crystal & functional & remark & Young's modulus E [GPa] \\
\hline
amorphous Zr32Se63S5 & ML-r²SCAN+rVV10 & a learned potential made the glass & 42.9 \\